Approximate values from a learned model for known or invented materials:

According to ML-r2SCAN, U2Pd3Si5 (Ibam) has an ωp of 1.91 eV.
According to ML-r2SCAN, hexagonal Sc3Ir3Ge2B (P-62m) has an ωp of 4.14 eV.
At the ML-r2SCAN level, monoclinic Y2Pt2Ag3 intermetallic (C2/m) shows an ωp of 4.15 eV.
According to ML-r2SCAN, orthorhombic TaNb7Ge2C4 (Cmcm) has an ωp of 3.21 eV.
According to ML-r2SCAN, tetragonal CaPd4Bi2 intermetallic (P42/mnm) has an ωp of 3.75 eV.
At the ML-r2SCAN level, rhombohedral Sc4NiMg2Al intermetallic (R-3m) shows an ωp of 3.09 eV.
At the ML-r2SCAN+rVV10 level, Y12Pd6In (Im-3) shows an ωp of 1.61 eV.
According to ML-r2SCAN, triclinic Ca2Sc2Ga3Co12Sn3As8 (P1) has an ωp of 1.61 eV.
At the ML-r2SCAN level, orthorhombic Ca7In3N2 (calcium indium nitride) (Cmmm) shows an ωp of 2.79 eV.
At the ML-r2SCAN, from the Fermi surface level, SmCd2In3Au9F9 (Pc) shows a mean free-carrier plasma frequency ωpl of 3.18 eV.
At the ML-r2SCAN level, hexagonal CaCu2Sn intermetallic (P63/mmc) shows an ωp of 5.14 eV.
At the ML-r2SCAN+rVV10 level, CaBi2Cu2O4S2 (I4/mmm) shows an ωp of 2.41 eV.
At the ML-r2SCAN level, monoclinic YPt3P2 (yttrium platinum phosphide) (C2/m) shows an ωp of 2.50 eV.
At the ML-r2SCAN level, hexagonal V4AuC2Sb (P-6m2) shows an ωp of 3.13 eV.
According to ML-r2SCAN, Rh5CoS4 (P2/m) has a Drude plasma frequency calculated with r2SCAN of 2.68 eV.
At the ML-r2SCAN level, orthorhombic LaNiGe2 (lanthanum nickel germanide) (Immm) shows an ωp of 3.51 eV.
According to ML-r2SCAN, tetragonal MnAuYO (manganese gold yttrium oxide) (P4/nmm) has an ωp of 2.93 eV.
At the ML-r2SCAN level, tetragonal Ti3Co4Al intermetallic (P4/mmm) shows an ωp of 3.54 eV.
At the ML-r2SCAN level, trigonal MgAu6Zn2 intermetallic (P-3m1) shows an ωp of 7.66 eV.
At the ML-r2SCAN level, BaRhAl3 (I4mm) shows an ωp of 4.36 eV.
At the ML-r2SCAN level, tetragonal Pd2ZnAl intermetallic (I4/mmm) shows an ωp of 7.77 eV.
According to ML-r2SCAN+rVV10, tetragonal TaBi2 intermetallic (P4mm) has an ωp of 3.55 eV.
According to ML-r2SCAN, orthorhombic TiMnB8C6 (Imm2) has an ωp of 2.11 eV.
According to ML-r2SCAN, HfIrSi (Pnma) has an ωp of 3.05 eV.
At the ML-r2SCAN, from the Fermi surface level, TiFeC2 (I41/amd) shows a mean free-carrier plasma frequency ωpl of 3.47 eV.
At the ML-r2SCAN+U level, trigonal Sr2MgGaO6 (strontium magnesium gallium oxide) (P-3m1) shows an ωp of 1.73 eV.
At the ML-r2SCAN level, tetragonal Sr3Hf2Sn3Ir5Pt4 (P-42m) shows an ωp of 2.89 eV.
At the ML-r2SCAN level, orthorhombic Ba5Zn4Al intermetallic (C2221) shows an ωp of 2.52 eV.
At the ML-r2SCAN+rVV10 level, orthorhombic Y5Sn2Sb2 (yttrium tin antimonide) (Cmce) shows an ωp of 1.71 eV.
At the ML-r2SCAN level, Sc2RhZn (Pmma) shows an ωp of 4.28 eV.
According to ML-r2SCAN, tetragonal Ir4Zn2InSn intermetallic (P4/mmm) has an ωp of 5.46 eV.
According to ML-r2SCAN, orthorhombic NbVCo intermetallic (Amm2) has an ωp of 1.76 eV.